Rough figures, taken from calculations and perturbed at random

Calculations on As migration by the interstitial mechanism in Al2O3 (C2/m) (θ-phase, charge -1) with approximate DFT-r2SCAN yield a migration barrier (along [0 1 0]) of 0.12 eV.

Calculations on $\mathrm{Hf_{i}}$ diffusion in 4H-SiC (P6$_{3}$mc, No. 186) (q = +4) with approximate DFT-r2SCAN yield a migration barrier (within the (0 0 1) plane) of 2.28 eV.

Calculations on In migration by the vacancy mechanism in ZrO2 (P21/c) (monoclinic, on Zr's site, paired with a vacancy of Zr, charge -5) with approximate DFT-r2SCAN (remark: The guest and the vacancy have formal charges of one sign, so they may repel, and be kept together only by the definition) yield a migration barrier (along [0 0 1]) of 2.08 eV.